Estimates, from a fitted model

# ML-estimated bandgap [electron volts]; ML-estimated isotropic shear modulus [GPa]; ML-estimated Debye temperature [K]
NaTbCl4 6.20 10.3 204
P21/c FePSe 0.27 121 583
Ga₄HgSe₇ 2.09 21.7 217
BI₂KO₃Zn₂ 5.39 12.4 193
Nd2CsCu3Se5 1.55 23.8 213
Ag₈O₆Si 1.72 16.5 194
HfS₀.₄₃Te₁.₅₇ 0.49 21.6 175
Sr₀.₂₅Ba₀.₇₅LiP 1.72 30.9 311